Properties predicted by machine learning for known or invented materials (not first-principles results):

SnCuY3S7 in No. 173, for T = 300 K by ML-r²SCAN -> lattice contribution to thermal conductivity in the isotopically pure limit 1.3 W/m-K
Al4GaAuSe8 in No. 111 by ML-r²SCAN -> isotropic average of the lattice thermal conductivity tensor at room temperature without isotopic disorder (phonon Boltzmann equation, r2SCAN meta-GGA) 1.2 W/m-K
Sr3Mg3Cd3Sb13P in C2/c, temperature: 300 by ML-r2SCAN+rVV10 -> isotropic average of the lattice thermal conductivity tensor at room temperature without isotopic disorder (phonon Boltzmann equation, r2SCAN meta-GGA) 0.7 W/m-K
lithium orthoantimonate in No. 81, for T = 300 K by ML-r²SCAN -> lattice contribution to thermal conductivity in the isotopically pure limit 9 W/m-K
SnBaTe2 in No. 14, temperature: 300 by ML-r2SCAN+rVV10 -> isotropic average of the lattice thermal conductivity tensor at room temperature without isotopic disorder (phonon Boltzmann equation, r2SCAN meta-GGA) 0.7 W/m-K
ScMgCuS3 in No. 160 by ML-r²SCAN -> isotropic average of the lattice thermal conductivity tensor at room temperature without isotopic disorder (phonon Boltzmann equation, r2SCAN meta-GGA) 4 W/m-K
ordered MoSe1.5S0.5 in No. 156, temperature: 300 by ML-r2SCAN+rVV10 -> isotropic average of the lattice thermal conductivity tensor at room temperature without isotopic disorder (phonon Boltzmann equation, r2SCAN meta-GGA) 44 W/m-K
CrAlGa2S6 in No. 15, temperature: 300 by ML-r²SCAN -> isotropic average of the lattice thermal conductivity tensor at room temperature without isotopic disorder (phonon Boltzmann equation, r2SCAN meta-GGA) 7 W/m-K